# ML estimates for materials that may not exist (not first-principles results)

Calculations on Cs3SmSb2 (Pccm, no. 49) with ML-r²SCAN yield an electronic permittivity of 5.6.